compound & symmetry & case & functional & remark & result \\
\hline
rhombohedral V2Ni2CaO8 & R-3 & (0001)-oriented surface & ML-r²SCAN+U & - & IP 6.17 eV \\
tetragonal Ba3Ag3Ge2P10Au2 & P-4m2 & - & ML-DFT (r2SCAN) & - & plasma energy 2.92 eV \\
amorphous Hf–Zr–Mg–O–N (17.9 at.% Hf, 14.7 at.% Zr, 8.2 at.% Mg, 30.8 at.% O and 28.4 at.% N) & - & - & ML-r²SCAN with HSE06's shift & a learned potential made the glass; this method failed a lab check & predicted Tauc gap 3.20 eV \\
orthorhombic ordered La2Se0.5S2.5 & Immm & - & ML-hybrid DFT (HSE06) & - & predicted energy band gap 1.52 eV \\
Ti4AsN2 & Cmcm & - & ML-DFT (r2SCAN) & - & predicted energy band gap 0.00 eV \\
amorphous Zn–Ga–Si–O (22 at.% Zn, 14.7 at.% Ga, 6.5 at.% Si and 56.9 at.% O) & - & - & ML-r²SCAN+rVV10 & a learned potential made the glass & ρ 4.80 g/cm3 \\
Mo(110)/CdSiAs2(110) & - & - & ML-r²SCAN+rVV10 & this method failed a lab check & interfacial work of separation 2.87 J/m² \\
trigonal Ti2ZrO6 & P-31m & - & ML-DFT (r2SCAN) & - & r2SCAN electronic dielectric constant 5.93 \\
monoclinic NbOIBr2 & C2 & iodine-on-bromine antisite defect (I_{Br}) & ML-hybrid DFT (HSE06) & further charges may be stable & (0/+) CTL above the VBM 0.37 eV \\
amorphous In–Ge–Zn–Al–O (31.9 at.% In, 3.2 at.% Ge, 2.8 at.% Zn, 2 at.% Al and 60.1 at.% O) & - & - & ML-DFT (r2SCAN) & a learned potential made the glass & low-frequency dielectric constant 15.2 \\
rhombohedral Sn12HoB6 & R-3m & B and Sn on each other's sites, charge: 0 & ML-DFT (r2SCAN) & - & energy required to interchange two atoms on nearby lattice sites 2.37 eV \\
V2Ga5 on Si(001) & - & - & ML-r²SCAN with HSE06 band edges & this method failed a lab check & φ_Bn 0.50 eV \\